Predictions of a model fitted to DFT for materials that may not exist (not calculations).

(100)-oriented MgSc₃ surface (Pm3̄n, #223) by ML-r²SCAN -> surface energy 1.16 J/m2
(100)-oriented In₇Pt₃ surface (Im3̄m, #229) by ML-r²SCAN -> surface energy 1.02 J/m2
(101)-oriented BaSe₆SnY₂ surface (Ima2, #46) by ML-r²SCAN -> surface energy 0.42 J/m2
NaAc3SnTe3 (Pm-3m), (211) surface by ML-r2SCAN+rVV10 -> surface energy 0.74 J/m2
(101̄)-oriented FeMo₆N₂Ni₃ surface (P2₁, #4) by ML-r²SCAN -> surface energy 2.76 J/m2
(001)-oriented BiCaLa₃O₉ surface (P1, #1) by ML-r2SCAN+rVV10 -> surface energy 0.94 J/m2
Sc4MgNi5 (P4/mmm), (101) surface by ML-r²SCAN -> surface energy 1.66 J/m2
(011̄1)-oriented GaInSSe surface (P3̄m1, #164) by ML-r²SCAN -> surface energy 0.50 J/m2